# Output of a DFT surrogate for real and hypothetical materials (not first-principles results)

When the YGe/ZnO(000-1) metal-semiconductor junction is calculated with ML-r2SCAN with HSE06 band edges (remark: this method failed a lab check), the electron barrier is 0.02 eV.